Output of a DFT surrogate for real and hypothetical materials:

We ran ML-r2SCAN meta-GGA on Rb5Li6B11O22 [C2] and found that its mh is 15.1 m_0.